Rough figures, taken from calculations and perturbed at random.

The approximate HSE data give the bulk-to-interface segregation energy ΔE_seg (Si0.5Ge0.5 bulk reference) for O as an interstitial at the interface of Si0.5Ge0.5 on Si(111) (1.95×10¹⁴ per cm²) (remark: the alloy is an ordered stand-in) as 0.05 eV.
We consider Zn replacing Al or Ga at the interface of Al0.5Ga0.5As grown on GaAs(001) (at a coverage of 1.56 × 10¹⁴ atoms cm⁻²), for which the approximate r²SCAN bulk-to-interface segregation energy ΔE_seg (GaAs bulk reference) is about 0.0 eV.
Next is B in place of Ga or In at the interface of In0.25Ga0.75As on GaAs(001) (1.56×10¹⁴ per cm²), where approximate r²SCAN puts the bulk-to-interface segregation energy ΔE_seg (GaAs bulk reference) at about -0.15 eV.
Turning to O in place of As at the interface of Al0.5Ga0.5As on GaAs(001) (1.56×10¹⁴ per cm²), the approximate HSE bulk-to-interface segregation energy ΔE_seg (GaAs bulk reference) amounts to -1.11 eV.
Note on N in place of As at the interface of In0.5Al0.5As on In0.5Ga0.5As(001) (1.44×10¹⁴ per cm²): bulk-to-interface segregation energy ΔE_seg (In0.5Ga0.5As bulk reference) with approximate HSE is about -0.7 eV.
Turning to the Ge/Si0.25Ge0.75(001) heterojunction with H incorporated interstitially at the interface (at a coverage of 1.59 × 10¹⁴ atoms cm⁻²) (remark: the alloy is an ordered stand-in), the approximate HSE bulk-to-interface segregation energy ΔE_seg (Si0.25Ge0.75 bulk reference) amounts to about 0.10 eV.
Density functional theory with approximate r²SCAN puts the segregation energy from bulk Si for the Cu interstitial at the interface between Ge and the Si(001) substrate (at a coverage of 1.69 × 10¹⁴ atoms cm⁻²) (remark: another sort of site lies lower) at 0.09 eV.
Checked the approximate HSE bulk-to-interface segregation energy ΔE_seg (GaAs bulk reference) for Ge in place of Ga or In at the interface of In0.25Ga0.75As on GaAs(001) (1.56×10¹⁴ per cm²) and got about -0.1 eV.
For B substituting for Al, Ga or In at the In0.5Al0.5P/In0.5Ga0.5P(001) interface (at a coverage of 0.78 × 10¹⁴ atoms cm⁻²), the bulk-to-interface segregation energy ΔE_seg (In0.5Al0.5P bulk reference) at the approximate r²SCAN level of theory is -0.1 eV.
